{"formula": "Ba3Mo2As4 (barium molybdenum arsenide)", "sg": "C2/m", "case": "(31-2)-oriented surface", "xc": "ML-RPBE", "hydrogen adsorption energy calculated with the RPBE functional [eV]": -0.26}
{"formula": "Zr5C4O", "sg": "R-3m", "case": "(0001)-oriented surface", "xc": "ML-RPBE", "oxygen adsorption energy calculated with the RPBE functional [eV]": -2.51}
{"formula": "Zn2Ni2Bi3Pd intermetallic", "sg": "R3m", "case": "(10-11)-oriented surface", "xc": "ML-RPBE", "chlorine adsorption energy calculated with the RPBE functional [eV]": -0.72}
{"formula": "NbPd2Pt intermetallic", "sg": "Pmn21", "case": "(230)-oriented surface", "xc": "ML-BEEF-vdW, on RPBE's structures", "energy of adsorption Ead of hydrogen at the BEEF-vdW level [eV]": -0.40}
{"formula": "V4NiPt5 intermetallic", "sg": "P4/mmm", "case": "(100)-oriented surface", "xc": "ML-RPBE", "nitrogen adsorption energy calculated with the RPBE functional [eV]": -1.48}
{"formula": "Zr4C3 (zirconium carbide)", "sg": "R-3m", "case": "(10-11)-oriented surface", "xc": "ML-r²SCAN", "OH adsorption energy using the regularized-restored SCAN (r²SCAN) functional [eV]": -3.01}
{"formula": "TaC (tantalum carbide)", "sg": "Fm-3m", "case": "(100)-oriented surface", "xc": "an ML model of the study of adsorption in HSE06+D4 (starting from r²SCAN's structures)", "HSE06-D4 Ead of H [eV]": 0.00}
{"formula": "Zr5InSb3", "sg": "P63/mcm", "case": "(10-10) surface", "xc": "ML-RPBE", "hydrogen adsorption energy calculated with the RPBE functional [eV]": -0.95}
{"formula": "KTa16C8P4Se8", "sg": "P3m1", "case": "(0001)-oriented surface", "xc": "ML-r²SCAN", "oxygen adsorption energy calculated with the r²SCAN functional [eV]": 2.15}
{"formula": "V5Si3Sn2Os5", "sg": "P-62m", "case": "(10-10)-oriented surface", "xc": "ML-RPBE", "oxygen adsorption energy calculated with the RPBE functional [eV]": -1.39}
{"formula": "Ti2N", "sg": "Fd-3m", "case": "(100) surface", "xc": "an ML model of the study of adsorption in HSE06 (starting from r²SCAN's structures)", "adsorption energy E_ads of H at the HSE06 level [eV]": -1.05}
{"formula": "Ga9Cu4Sn4Pd20Au3", "sg": "R3m", "case": "(11-20)-oriented surface", "xc": "an ML model of the study of adsorption in HSE06 (starting from r²SCAN+rVV10's structures)", "adsorption energy E_ads of S at the HSE06 level [eV]": -0.99}